Task: estimate the ML-r2SCAN shifted to the HSE06 gap with spin–orbit coupling result for RePb(CO3)Cl [P-6m2, no. 187].
Answer: estimated optical absorption onset relative to Eg 0.14 eV